Q: What does ML-r²SCAN give for Sr$_2$Pb(OH)$_8$ (P2$_1$/c, no. 14)?
A: The static dielectric constant is 9.

Task: estimate the ML-r²SCAN and PBEsol+U result for AgCrHfS$_4$ (Imma, no. 74).
Answer: static dielectric constant 20